- amorphous Lu0.6P0.4O1.16N0.5 on 4H-SiC: ML-r²SCAN with hybrid band edges (remark: a learned potential made the glass; this method failed a lab check) CBO (Lu0.6P0.4O1.16N0.5 − 4H-SiC) 1.58 eV
- a-Y0.6Tb0.4O1.5–4H-SiC interface: ML-r²SCAN with hybrid band edges (remark: a learned potential made the glass; this method failed a lab check; 4f levels left out) CBO (Y0.6Tb0.4O1.5 − 4H-SiC) -0.18 eV
- a-Hf0.8Tm0.2O1.38N0.35–4H-SiC interface: ML-r²SCAN with hybrid band edges (remark: a learned potential made the glass; this method failed a lab check; 4f levels left out) CBO (Hf0.8Tm0.2O1.38N0.35 − 4H-SiC) 0.30 eV
- a-MgO0.86N0.1–In2AsP interface: ML-r²SCAN with hybrid band edges (remark: a learned potential made the glass; this method failed a lab check) CBO (Mg1O0.86N0.1 − In2AsP) 2.00 eV
- a-Ga2O3–Si3Ge interface: ML-r²SCAN with hybrid band edges (remark: a learned potential made the glass; this method failed a lab check) CBO (Ga2O3 − Si3Ge) -0.42 eV
- amorphous Ta2Si2O9 on GaN: ML-r²SCAN with hybrid band edges (remark: a learned potential made the glass; this method failed a lab check) CBO (Ta2Si2O9 − GaN) 1.94 eV
- a-Ga0.7In0.3O1.09N0.27–4H-SiC interface: ML-r²SCAN with hybrid band edges (remark: a learned potential made the glass; this method failed a lab check) CBO (Ga0.7In0.3O1.09N0.27 − 4H-SiC) -1.85 eV
- amorphous B0.7Si0.3O1.65 on monolayer MoS2: ML-r²SCAN with hybrid band edges (remark: a learned potential made the glass; this method failed a lab check) CBO (B0.7Si0.3O1.65 − MoS2) 3.63 eV
- a-La0.6Lu0.4O1.5–GaN interface: ML-r²SCAN with hybrid band edges (remark: a learned potential made the glass; this method failed a lab check) CBO (La0.6Lu0.4O1.5 − GaN) 1.61 eV
- a-Sc0.9Ta0.1O1.37N0.15–GaN interface: ML-r²SCAN with hybrid band edges (remark: a learned potential made the glass; this method failed a lab check) CBO (Sc0.9Ta0.1O1.37N0.15 − GaN) 1.50 eV
- a-Hf0.9B0.1O1.95–4H-SiC interface: ML-r²SCAN with hybrid band edges (remark: a learned potential made the glass; this method failed a lab check) CBO (Hf0.9B0.1O1.95 − 4H-SiC) 1.00 eV
- amorphous Pr0.8Be0.2O0.85N0.37 on Ge: ML-r²SCAN with hybrid band edges (remark: a learned potential made the glass; this method failed a lab check; 4f levels left out) CBO (Pr0.8Be0.2O0.85N0.37 − Ge) 1.60 eV